{"formula": "a-Ta0.46Zn0.27Zr0.27Ox", "xc": "ML-r²SCAN+rVV10", "remark": "a learned potential made the glass", "dens. [g/cm³]": 6.90}
{"formula": "a-Ga0.48Hf0.24W0.18P0.1Ox", "xc": "ML-r²SCAN+rVV10", "remark": "a learned potential made the glass", "dens. [g/cm³]": 5.86}
{"formula": "a-Si-La-Al-O-N (cation ratio Si:La:Al = 70:27:3, N/(N+O) = 0.19)", "xc": "ML-r²SCAN+rVV10", "remark": "a learned potential made the glass", "dens. [g/cm³]": 3.81}
{"formula": "a-Al-Zr-Hf-O-N (cation ratio Al:Zr:Hf = 59:31:10, N/(N+O) = 0.26)", "xc": "ML-r²SCAN+rVV10", "remark": "a learned potential made the glass", "dens. [g/cm³]": 4.81}
{"formula": "Co–Fe–Si–B metallic glass (48 at.% Co, 24 at.% Fe, 16 at.% Si and 12 at.% B)", "xc": "ML-r2SCAN", "remark": "a learned potential made the glass", "dens. [g/cm³]": 7.50}
{"formula": "amorphous Zn71Se29 oxide", "xc": "ML-r²SCAN+rVV10", "remark": "a learned potential made the glass", "dens. [g/cm³]": 5.13}
{"formula": "amorphous indium zinc tin oxide (In0.48Zn0.33Sn0.19O1.43)", "xc": "ML-r²SCAN+rVV10", "remark": "a learned potential made the glass", "dens. [g/cm³]": 6.52}
{"formula": "a-As–Sb–Te–Se (6 at.% As, 36 at.% Sb, 27 at.% Te and 31 at.% Se)", "xc": "ML-r²SCAN+rVV10", "remark": "a learned potential made the glass", "dens. [g/cm³]": 5.48}
{"formula": "a-Si-Al-B-O-N (cation ratio Si:Al:B = 86:11:3, N/(N+O) = 0.43)", "xc": "ML-r²SCAN+rVV10", "remark": "a learned potential made the glass", "dens. [g/cm³]": 2.69}
{"formula": "a-Sn0.6Zn0.28W0.12Ox", "xc": "ML-r²SCAN+rVV10", "remark": "a learned potential made the glass", "dens. [g/cm³]": 6.47}
{"formula": "a-Ge–Si–Te (8 at.% Ge, 21 at.% Si and 71 at.% Te)", "xc": "ML-r²SCAN+rVV10", "remark": "a learned potential made the glass", "dens. [g/cm³]": 4.75}
{"formula": "a-Si0.49Ba0.23Mg0.15Al0.13Ox", "xc": "ML-r²SCAN+rVV10", "remark": "a learned potential made the glass", "dens. [g/cm³]": 3.43}